Estimates, from a fitted model

# ML-estimated room-temperature thermal conductivity [W/mK]
Ba1 Ca1 Hf1 O6 Sn1 is 3.5
NdAlS3 is 1.4
Sc₀.₉Er₀.₁BO₃ (R3̄c, #167) is 13
KSrBi is 1.3
Mn2 Sn3 (P4̄c2, #116) is 7.6
Cl8 Cs3 Eu1 Nd1 is 0.73
Be1 Bi1 Li1 is 8
SrBeSn3As4 is 1.4
Al1 Rb1 Se2 is 1.2
Cs₀.₁₅Li₀.₈₅Br is 0.8
Be1 F12 Nb1 Rb1 Zr1 is 1.2
F6 K4 Pb1 is 1.1
Ag1 I2 Rb1 is 0.33
ScZrAs is 14
O7 Pb2 Sc2 (C2/m, #12) is 2.5
Cd1 Cs1 Te3 Y1 is 0.71
O4 Si3 is 8
Bi2 Cl3 I6 Na3 (P3̄m1, #164) is 0.32
Cs3Si2Be2GaAs6 is 1.7
Li2 Si1 Sr1 is 2.2
Ag1 Nd3 P3 S14 Sb1 is 0.74
antimony pentasulfide (Sb₂S₅) is 1.7
Co1 F6 W1 is 2.6
CoS₀.₉₈Se₁.₀₂ is 6.7